Machine-learning estimates, not calculations

Q: What does ML-r²SCAN+rVV10 give for the ScPtSb (110)/ZnSiAs2 (110) interface?
A: The work of separation per unit area is 1.41 J/m^2.

Task: estimate the ML-r²SCAN+rVV10 result for the MgB2 (10-11)/Y5Ge3 (10-10) interface.
Answer: work of separation per unit area 2.78 J/m^2

Q: What does ML-r²SCAN+rVV10 give for the Ti3InN (100)/MoSi2 (001) interface?
A: The work of separation per unit area is 3.35 J/m^2.

Q: What does ML-r²SCAN+rVV10 give for P-6m2 MoC(10-10) on P6/mmm SrAg5(0001)?
A: The work of separation per unit area is 2.7 J/m^2.

Task: estimate the ML-r²SCAN+rVV10 result for the B13C2 (0001)/K2Se (111) interface (remark: this method failed a lab check: work of separation).
Answer: work of separation per unit area 0.98 J/m^2

Q: What does ML-r²SCAN+rVV10 give for the ZrRu (100)/Ni3S2 (10-11) interface?
A: The work of separation per unit area is 3.45 J/m^2.

Q: What does ML-r²SCAN+rVV10 give for the In (001)/Zn3Mo2O9 (001) interface (remark: this method failed a lab check: work of separation)?
A: The work of separation per unit area is 0.47 J/m^2.

Task: estimate the ML-r²SCAN+rVV10 result for K(110) on MgF2(100) (rutile structure) (remark: this method failed a lab check: a work of adhesion's change between two substrates).
Answer: interface separation energy 0.39 J/m^2

Q: What does ML-r²SCAN+rVV10 give for the YbHg (110)/LaNi2 (111) interface?
A: The work of separation per unit area is 1.91 J/m^2.

Task: estimate the ML-r²SCAN+rVV10 result for I4/mcm Ta2B(001) on Im-3m Ta(110).
Answer: work of separation per unit area 5.42 J/m^2

Task: estimate the ML-r²SCAN+rVV10 result for Fd-3m NdPt2(111) on P63/mmc Ta4AlC3(0001).
Answer: work of separation per unit area 3.88 J/m^2

Q: What does ML-r²SCAN+rVV10 give for the Ta2Se (001)/Au (100) interface?
A: The work of separation per unit area is 0.9 J/m^2.

Q: What does ML-r²SCAN+rVV10 give for the Ho (0001)/Rb2PtCl6 (111) interface (remark: this method failed a lab check: work of separation)?
A: The work of separation per unit area is 2.08 J/m^2.

Q: What does ML-r²SCAN+rVV10 give for Pnma NiSi(001) on I4/mcm Ta2Si(101)?
A: The work of separation per unit area is 3.74 J/m^2.

Task: estimate the ML-r²SCAN+rVV10 result for the PrCd (110)/Th2N2Te (103) interface (remark: this method failed a lab check: work of separation).
Answer: work of separation per unit area 1.16 J/m^2

Task: estimate the ML-r²SCAN+rVV10 result for the TaAs (103)/rhombohedral Al2O3 (11-23) interface (remark: this method failed a lab check: work of separation).
Answer: work of separation per unit area 1.09 J/m^2